PbTi₁₅O₃₂ in P-4m2 / ML-DFT (r2SCAN) / low-frequency dielectric constant: 48
CuSb₂SnO₆ in P2₁/c, at 300 K / ML-DFT (r2SCAN) / isotopically pure κph: 2.6 W/m-K
Rb2K5O2Br3 in I4/mmm / ML-hybrid DFT (HSE06) / estimated electronic band gap: 2.1 eV
(11-21) LiSr₆Y₂O₉ surface in P-31m / ML-DFT (r2SCAN) / surface energy: 0.6 J m-2
Ba₂Ce(CO₃)₃Cl in P2₁/m / ML-r2SCAN+U / incompressibility: 66 GPa
P₀.₈Sc₀.₂O₂.₃ on top of SiGe₃ / ML-r2SCAN with hybrid band edges (remark: a learned potential made the glass; this method failed a lab check) / conduction band offset (P₀.₈Sc₀.₂O₂.₃ relative to SiGe₃): 4.2 eV
AlInAs₂ (100) [zincblende (110)] covered by lithium oxide (111) / ML-r2SCAN+rVV10 with HSE06 band edges / valence-band offset (Li₂O minus AlInAs₂): -1.5 eV
Y₂N in R-3m / ML-DFT (r2SCAN) / orientation-averaged linear expansion coefficient α(300 K): 8 ×10⁻⁶ K⁻¹
junction between strontium titanate and LaAl₀.₅Y₀.₅O₃, strained to PbZrO₃ (001) / an ML model of a dielectric-dependent hybrid + spin-orbit coupling (remark: this method failed a lab check) / conduction-band offset (LaAl₀.₅Y₀.₅O₃ minus SrTiO₃): 2.9 eV
Fe₂MoO₆ in Cc / ML-r2SCAN+U / incompressibility: 81 GPa
K(110) on LiF(110) (rock salt structure) / ML-r2SCAN+rVV10 with HSE06 band edges / n-type SBH: 4.0 eV
Al(001) on ZrSiO4(100) (zircon structure) / ML-r2SCAN+rVV10 with HSE06 band edges / n-type SBH: 1.5 eV
pentamolybdenum trisilicide contact on beryllium telluride (001) / ML-DFT (r2SCAN) / interfacial energy: 1.8 J m-2
amorphous Zr69Lu31 oxide / ML-r2SCAN with HSE06's shift (remark: a learned potential made the glass; this method failed a lab check) / estimated Tauc bandgap Eg: 5.2 eV
Co(0001) on SiO2(001) (α-cristobalite structure) / ML-r2SCAN+rVV10 (remark: this method failed a lab check) / work of interfacial separation per unit area: 2.0 J m-2
C4H3KN2O2S in P2/c / ML-r2SCAN+rVV10 / estimated electronic band gap: 3.1 eV
CsK₃WO₅ in C2/m / ML-DFT (r2SCAN) / E_f: -2.1 eV per atom
Ba₃Mn₂PtO₉ in R-3m / ML-r2SCAN+U / estimated electronic band gap: 2.0 eV
Rb₂Zn₅As₄ in Cmcm / ML-r2SCAN+rVV10 / κL (avg., isotopically pure, 300 K, r2SCAN-BTE): 1.6 W/m-K
NiPdAuIn in F-43m / ML-DFT (r2SCAN) / ρ(300 K): 8 μΩ-cm
AuFeIn₄ in P4/mmm / ML-DFT (r2SCAN) / modulus of elasticity in shear: 27 GPa
Tb₃ZrCr₄W₃O₂₂ in P3m1 / ML-r2SCAN+U / hole effective mass: 8 m_e
Nb2Rh6B in Fm-3m / ML-DFT (r2SCAN) / estimated electronic band gap: 0.0 eV
Ni₅AuZn₆ in Cmmm / ML-DFT (r2SCAN) / modulus of elasticity in shear: 60 GPa